Neural-network predictions for materials that may not exist (not first-principles results):

With ML-r²SCAN, from the Fermi surface, we obtain for TiCrAs2 (P-3m1) a mean free-carrier plasma frequency ωpl of 2.49 eV.
Calculations on Hf in dilute solid solution in elemental antimony (R3̄m) with ML-r²SCAN+rVV10 yield a ΔH_sol (elemental solute reference) of 0.71 eV.
Calculations on Ba₂RuO₅ (P4/mmm) with ML-r²SCAN+rVV10 yield a ΔHf of -2.11 eV atom⁻¹.
With ML-HSE, we obtain for Gd₈HfTi₁₁O₃₅ (P1̄) an estimated E_gap of 1.32 eV.
Calculations on a neutral vacancy on the Te sublattice (V_Te) in RbFeTe₂ (C2/c) (tellurium-rich environment) with ML-r²SCAN+rVV10 yield a defect formation enthalpy ΔHf of 2.17 eV.
With ML-PBEsol with spin–orbit coupling, we obtain for Ti₃Fe₃Re₂Rh₄ (P4/mmm) a resistivity ρ at 300 K of 34.1 μΩ·cm.
With ML-r²SCAN with HSE06 band edges, we obtain for O-site I (I_O) in P₂Te₂O₉ (Cc) (remark: further charges may be stable) a (0/-) CTL above the VBM of 3.60 eV.
Calculations on the IrTe₂/1L-ZrS₃ contact with ML-r²SCAN+rVV10 yield an unrelaxed separation energy per unit area of 0.28 J/m2.
Calculations on Sr₂NbAl₄S₁₀ (I4̄) with ML-G0W0 with spin-orbit coupling yield an estimated E_gap of 2.05 eV.
With ML-r²SCAN, we obtain for amorphous Cu72Ti11Si12Ge5 (remark: a learned potential made the glass; the modulus is about 15% above a fully relaxed glass's) a Young's modulus of 103 GPa.
Calculations on AgCNO (Amm2) with ML-HSE yield a high-frequency dielectric constant of 3.15.
With ML-r²SCAN, we obtain for Ba₂Bi₂O₅ (C2/m) an average LTC at 300 K excluding isotope scattering, from r2SCAN Boltzmann transport calculations of 1.65 W/(m·K).